# Approximate values from a learned model for real and hypothetical materials (not simulated directly)

[ML-HSE06 with spin–orbit coupling] Al₀.₅Ga₀.₅As₀.₂₅Sb₀.₇₅/In₀.₃₇₅Al₀.₅₆₂₅Ga₀.₀₆₂₅As₀.₁₂₅P₀.₈₇₅ heterojunction, pseudomorphic on InP(001) (remark: this method failed a lab check): barrier height for holes going from Al₀.₅Ga₀.₅As₀.₂₅Sb₀.₇₅ to In₀.₃₇₅Al₀.₅₆₂₅Ga₀.₀₆₂₅As₀.₁₂₅P₀.₈₇₅ = 0.93 eV